Machine-learned estimates follow: all values approximate what the named method would give, and none is a calculation or measurement. Some random noise has been added.

Property: work of separation; system: an overlayer of Ag(111) on LaAlO3(10-14) (rhombohedral perovskite structure) with 4.9 O atoms per square nanometre at the buried interface (remark: this method failed a lab check: a work of adhesion's change between two substrates); ML-estimated r2SCAN+rVV10 value: about 1.6 J/m2.
Checked the ML-estimated HSE06 neutral-interstitial binding energy for Pt at an interstitial site added to the Te4V cluster in Si (Fd-3m) and got 1.06 eV.
Using ML-estimated r2SCAN, we find that the work of separation for Cr(110) in contact with LaOBr(001) (matlockite structure) across an interface containing 3/4 ML of Cr (remark: not checked against measurements) is about 0.5 J/m2.
Density functional theory with ML-estimated r2SCAN puts the segregation energy (final minus initial energy as the dopant leaves the semiconductor interior for the best interface site) for the Fe_i defect at the plane of contact between PdCu (relaxed from COD 9008813) and Ge(001) (remark: an idealized interface) at -2.40 eV.
For the Au(111)/WO3(001) (monoclinic tungsten trioxide structure) boundary decorated with F at 0.13 monolayer coverage (remark: not checked against measurements), the relaxed separation work at the ML-estimated r2SCAN level of theory is 0.2 J/m².
Q: What is the ML-estimated r2SCAN segregation energy (energy change on moving the dopant from inside the semiconductor to its most stable interface site) for an interstitial Pt atom placed at the TaB2-on-SiGe(110) interface (remark: an idealized interface)? A: about -2.28 eV.
Applied to an interstitial Ni atom at the buried interface of Mo3Ge-covered Ge(110) (remark: an idealized interface), ML-estimated r2SCAN gives the interfacial segregation energy (energy at the preferred interface site, taking the semiconductor interior as zero) as -1.9 eV.
[ML-estimated r2SCAN] The segregation energy per atom (most stable interface position minus a position inside the semiconductor) for an extra Mn atom between lattice sites at an interface site in the YGe/Si(001) stack (remark: an idealized interface) is about -2.5 eV.
The ML-estimated HSE06 functional places the pair binding energy (energy of the isolated neutral defects minus that of the neutral pair) for substitutional Cu on the Si site directly beside Sb substituting for Si in Si (Fd-3m) at 1.1 eV.
Within the ML-estimated HSE06 approximation, the interstitial trapping energy (energy before capture minus energy after, neutral charge states throughout) for interstitial Na attached to a dopant-vacancy complex of composition CV in silicon takes the value 3.3 eV.
The ML-estimated HSE06 result for the pair binding strength (energy by which the neutral pair lies below its separate neutral constituents) of interstitial Co and interstitial Mo in adjacent positions in the silicon lattice is 1.40 eV.
This section concerns Mg occupying one Si site next to an interstitial Li atom in Si (Fd-3m), whose defect binding energy (pair and separate parts all uncharged, positive means bound) in ML-estimated HSE06 is about 1.01 eV.
In ML-estimated r2SCAN, the interfacial segregation energy (energy at the preferred interface site, taking the semiconductor interior as zero) associated with In at a site normally held by Si in the interfacial region of LaB6/Si(111) (remark: an idealized interface) is -1.8 eV.
For reference, the ML-estimated HSE06 neutral binding energy (referenced to the two isolated neutral defects, positive if pairing is favoured) for one Be atom in place of a host Ge atom next to B occupying one Ge site in SiGe (F-43m) is 0.2 eV.
For an extra Zr atom between lattice sites at the boundary between Si(110) and a film of Sb (arsenic type) (remark: an idealized interface), ML-estimated r2SCAN gives the segregation energy (minimum dopant energy over interface sites minus its energy within the semiconductor) as -1.6 eV.
